{"compound": "Co2Sn3SeO12", "space_group": "Cmm2", "method": "ML-DFT (r2SCAN)", "B0 [GPa]": 215}
{"compound": "CaTaNF4", "space_group": "C2/c", "method": "ML-DFT (r2SCAN)", "B0 [GPa]": 53}
{"compound": "Ba3Pd10PbAu7", "space_group": "P2/c", "method": "ML-DFT (r2SCAN)", "B0 [GPa]": 104}
{"compound": "Ta14Nb14Fe2Ni3W21", "space_group": "R-3m", "method": "ML-DFT (r2SCAN)", "B0 [GPa]": 242}
{"compound": "YCo2NiZn2", "space_group": "Cmmm", "method": "ML-DFT (r2SCAN)", "B0 [GPa]": 123}
{"compound": "Zn2Ir2Si", "space_group": "C2/c", "method": "ML-DFT (r2SCAN)", "B0 [GPa]": 182}
{"compound": "Sr16CaY2Mg8Ni4", "space_group": "Pmmm", "method": "ML-DFT (r2SCAN)", "B0 [GPa]": 20.8}
{"compound": "AgSn2Te4", "space_group": "R-3m", "method": "ML-r2SCAN+rVV10", "B0 [GPa]": 37.6}
{"compound": "ZrZn9PdPtAu3", "space_group": "R3m", "method": "ML-DFT (r2SCAN)", "B0 [GPa]": 130}
{"compound": "Ti3W2Al3", "space_group": "Immm", "method": "ML-DFT (r2SCAN)", "B0 [GPa]": 155}
{"compound": "ZrZnBi2", "space_group": "Pnma", "method": "ML-r2SCAN+rVV10", "B0 [GPa]": 73}
{"compound": "AgCdInSiP2S2", "space_group": "P-42_1m", "method": "ML-DFT (r2SCAN)", "B0 [GPa]": 68}
{"compound": "Cs2Pt2Cu4Ge5", "space_group": "I4/mmm", "method": "ML-DFT-PBEsol", "B0 [GPa]": 41.1}
{"compound": "ScSiAu2Nb2", "space_group": "P-3m1", "method": "ML-DFT (r2SCAN)", "B0 [GPa]": 156}
{"compound": "CaInGaO4", "space_group": "Cc", "method": "ML-DFT (r2SCAN)", "B0 [GPa]": 119}
{"compound": "HfIrGe", "space_group": "Pnma", "method": "ML-DFT-PBEsol", "B0 [GPa]": 215}
{"compound": "Zr2Mo4Ga3C3", "space_group": "C2/c", "method": "ML-DFT (r2SCAN)", "B0 [GPa]": 196}
{"compound": "CeRh2P2", "space_group": "Pnma", "method": "ML-r2SCAN+rVV10", "B0 [GPa]": 163}
{"compound": "NiCs5", "space_group": "C2/m", "method": "ML-DFT (r2SCAN)", "B0 [GPa]": 8.0}
{"compound": "Nb6NiC4", "space_group": "C2/m", "method": "ML-DFT (r2SCAN)", "B0 [GPa]": 234}
{"compound": "Ca5Zn4", "space_group": "C2/m", "method": "ML-DFT (r2SCAN)", "B0 [GPa]": 29.7}
{"compound": "DyMn2Co3", "space_group": "P6_3mc", "method": "ML-DFT (r2SCAN)", "B0 [GPa]": 114}
{"compound": "Y2RhSb", "space_group": "C2", "method": "ML-DFT (r2SCAN)", "B0 [GPa]": 78}
{"compound": "GaGdSb", "space_group": "Pmma", "method": "ML-r2SCAN+rVV10", "B0 [GPa]": 66}